Estimated by a model fitted to DFT

Formula  Theory  Remark  Work of separation [J/m²]
high-temperature hexagonal BaAl2O4(0001) with a hexagonal Ti(0001) overlayer  ML-estimated r2SCAN+rVV10  this method failed a lab check: work of separation  2.57
Pm-3m SrHg(100) on P42/mnm V8N(100)  ML-estimated r2SCAN+rVV10  -  2.58
cubic BaZrO3(100) with a PuBr3-type DyCl3(001) overlayer  ML-estimated r2SCAN+rVV10  -  0.35
Pm-3m ScPt(110) on Pm-3m Cu3Au(111)  ML-estimated r2SCAN+rVV10  -  2.86